Approximate values: calculated results with some random noise added.

The approximate HSE06 + spin-orbit coupling number for the electron barrier from the first layer into the second of AlSb/Al0.1875Ga0.8125Sb on InP0.6875Sb0.3125(001) is -0.20 eV.
Modelling a complex of a S-on-O substitution and a Sn-on-Si substitution in alpha-quartz SiO₂ (P3₂21, No. 154) with approximate HSE06, one finds that the transition level below conduction band (+1/0) is 5.97 eV.
The approximate r2SCAN prediction for the lowest energy found relative to the nearest pair (charge +4, 4.36 Å apart) of a complex of a S-on-C substitution and a S-on-C substitution in 4H-SiC (remark: S_C–S_C(+4) may not be converged) is -0.6 eV.
Turning to a vanadium-on-Si substitution in 4H-SiC, the approximate r2SCAN transition level above valence band (+1/0) amounts to 0.4 eV.
The approximate r2SCAN+rVV10 with HSE06 band edges prediction for the conduction offset (film less substrate) of cubic YN(100) on rhombohedral Bi₂Se₃(0001) is about 2.01 eV.
Note on a bilayer with PbI₂ on top of SbI₃ (remark: this method failed a lab check: barrier for holes): hole barrier from the lower sheet into the upper with approximate r2SCAN+rVV10 with HSE06 band edges is about 0.46 eV.
Our approximate r2SCAN with HSE06 band edges estimate of the hole barrier for Sb deposited on c-BN(110) (remark: this method failed its lab check) is 3.8 eV.
